Approximate values from a learned model for materials that may not exist.

1. Pt(001) on Al-ended Ti2AlC(0001) (211 MAX structure): ML-r²SCAN+rVV10 (remark: this method failed a lab check) contact angle 3 degrees
2. Cu₃Au(111) on a SiO₂(100) (rutile structure) substrate: ML-r²SCAN+rVV10 (remark: this method failed a lab check) contact angle 141 degrees
3. Mo(110) on a NaCl(001) (rock salt type) substrate: ML-r²SCAN+rVV10 (remark: this method failed a lab check) contact angle 150 degrees
4. AgMg(110) on LiTaO3(10−10) (lithium niobate structure): ML-r²SCAN+rVV10 (remark: this method failed a lab check) contact angle 89 degrees
5. Ag(111) on a PdSi(111) (MnP type) substrate: ML-r²SCAN+rVV10 (remark: this method failed a lab check) contact angle 42 degrees
6. Ni(001) on a MoB(112) (α-MoB type) substrate: ML-r²SCAN+rVV10 (remark: this method failed a lab check) contact angle 52 degrees
7. Cu₃Au(111) on a KBr(001) (rock salt type) substrate: ML-r²SCAN+rVV10 (remark: this method failed a lab check) contact angle 138 degrees
8. NiAl(110) on a NaCl(110) (rock salt type) substrate: ML-r²SCAN+rVV10 (remark: this method failed a lab check) contact angle 143 degrees
9. CoAl(110) on a CeO₂(110) (fluorite type) substrate: ML-r²SCAN+rVV10 (remark: this method failed a lab check) contact angle 110 degrees
10. Bi(0001) on a LiTaO₃(101̄0) (lithium niobate type) substrate: ML-r²SCAN+rVV10 (remark: this method failed a lab check) contact angle 90 degrees
11. Tl(0001) on OsO2(110) (rutile structure): ML-r²SCAN+rVV10 (remark: this method failed a lab check) contact angle 1 degrees
12. Sn(100) on a Hf-terminated SrHfO₃(010) (orthorhombic perovskite type) substrate: ML-r²SCAN+rVV10 (remark: this method failed a lab check) contact angle 79 degrees
13. Ga(010) on a Ta-terminated Ta₂N(0001) (ε-Fe2N type) substrate: ML-r²SCAN+rVV10 (remark: this method failed a lab check) contact angle 0 degrees
14. Zn(0001) on a S-terminated Ti₂SC(0001) (211 MAX type) substrate: ML-r²SCAN+rVV10 (remark: this method failed a lab check) contact angle 20 degrees
15. AgMg(110) on MgSiN2(100) (β-NaFeO2 structure): ML-r²SCAN+rVV10 (remark: this method failed a lab check) contact angle 51 degrees
16. Ir(001) on a Mo-terminated Mo₂B(001) (CuAl2 type) substrate: ML-r²SCAN+rVV10 (remark: this method failed a lab check) contact angle 31 degrees
17. AgMg(110) on YF3(111) (β-YF3 structure): ML-r²SCAN+rVV10 (remark: this method failed a lab check) contact angle 108 degrees
18. CoAl(110) on WSi2(110) (molybdenum disilicide structure): ML-r²SCAN+rVV10 (remark: this method failed a lab check) contact angle 58 degrees
19. TiN(001) on a Li₂O(111) (antifluorite type) substrate: ML-r²SCAN+rVV10 (remark: this method failed a lab check) contact angle 127 degrees
20. Sr(111) on a Ru-terminated RuSi(111) (caesium chloride type) substrate: ML-r²SCAN+rVV10 (remark: this method failed a lab check) contact angle 0 degrees
21. Tl(0001) on a SrF₂(111) (fluorite type) substrate: ML-r²SCAN+rVV10 (remark: this method failed a lab check) contact angle 110 degrees
22. Co(0001) on a WB(110) (α-MoB type) substrate: ML-r²SCAN+rVV10 (remark: this method failed a lab check) contact angle 50 degrees
23. Al₃Sc(111) on a Si₃N₄(101̄0) (α-silicon nitride structure) substrate: ML-r²SCAN+rVV10 (remark: this method failed a lab check) contact angle 53 degrees
24. Rh(111) on a LaScO₃(100) (orthorhombic perovskite type) substrate: ML-r²SCAN+rVV10 (remark: this method failed a lab check) contact angle 113 degrees